Machine-learning estimates, not calculations

LaOF(100) [P4/nmm] on a HgCdTe2(100) [P-4m2] [zincblende (110)] substrate by ML-predicted r2SCAN+rVV10 -> work of separation 0.44 J/m²
RuAl(111) [Pm-3m] on a Pd(100) [Fm-3m] substrate by ML-predicted r2SCAN+rVV10 -> work of separation 4.44 J/m²
Sr(001) bonded to Ti-ended Ti5Si3(10−11) by ML-predicted r2SCAN+rVV10 (remark: this method has passed no lab check, and failed one on pairs that react) -> work of separation 1.68 J/m²
Pnma PtGe(101) on I4/mcm Ni2B(110) by ML-predicted r2SCAN+rVV10 -> work of separation 3.69 J/m²
BaHI(001) [P4/nmm] on a K3OI(100) [Pm-3m] substrate by ML-predicted r2SCAN+rVV10 -> work of separation 0.23 J/m²
TiAl(101) [P4/mmm] on a K2SO4(100) [Pnma] substrate by ML-predicted r2SCAN+rVV10 (remark: this method failed a lab check: work of separation) -> work of separation 0.71 J/m²
BaO2(001) [I4/mmm] on an IrAs3(110) [Im-3] substrate by ML-predicted r2SCAN+rVV10 -> work of separation 0.87 J/m²
CoSi(110) [P213] on a TmMg(110) [Pm-3m] substrate by ML-predicted r2SCAN+rVV10 -> work of separation 3.25 J/m²